Estimated by a model fitted to DFT

crystal & space group & case & functional & result \\
\hline
h-BN & P63/mmc & As on N's site next to Si on B's site & ML-estimated HSE06 & Eb for As_N^0 + Si_B^+ -> (As_N-Si_B)^+ (positive means attraction) 0.28 eV \\
wurtzite gallium nitride & No. 186 & Cu interstitial next to a Cu interstitial & estimated HSE06 & Eb for Cu_i^- + Cu_i^+ -> (Cu_i-Cu_i)^0 (positive means attraction) 1.33 eV \\
theta-alumina & - & vacant Al site next to a vanadium interstitial & estimated HSE06 & Eb for Va_Al^3- + vanadium_i^+ -> (Va_Al-vanadium_i)^2- (positive means attraction) 3.26 eV \\
InGaZnO4 & P2/m & Sn on Ga's site next to Ti on Zn's site, an ordered alloy & estimated HSE06 & Eb for Sn_Ga^+ + Ti_Zn^2+ -> (Sn_Ga-Ti_Zn)^3+ (positive means attraction) -0.6 eV \\